Estimated by a model fitted to DFT

Within surrogate r²SCAN+rVV10, I41/amd Sn(110) on I41/amd ScVO4(100) (remark: this method failed a lab check: work of separation) is found to have a work of separation of 0.5 J/m².
CoSi2 (110)/YCu5 (10-10) was studied in surrogate r²SCAN+rVV10, where its work of separation equals 3.2 J/m².
Within surrogate r²SCAN+rVV10, Al (001) bonded to Al2SiO5 (001) (remark: this method failed a lab check: a work of adhesion's change between two substrates) is found to have a work of separation of 0.8 J/m².
Within surrogate r²SCAN+rVV10, MgPd (100)/RbNdO2 (10-14) (remark: this method failed a lab check: work of separation) is found to have a work of separation of 1 J/m².